Surrogate-model predictions

{"compound": "diamond cubic elemental silicon", "system": "H_Si-Bi_Si pair", "method": "ML-estimated DFT-HSE06", "remark": "shallow levels aren't counted", "acceptor ionization energy (-/0) [eV]": 0.92}
{"compound": "monoclinic hafnium(IV) oxide", "space_group": "P21/c, monoclinic", "system": "O_i-Y_Hf pair", "method": "ML-predicted DFT-HSE06", "remark": "shallow levels aren't counted", "trap level Et − Ev (+/2+) [eV]": 0.24}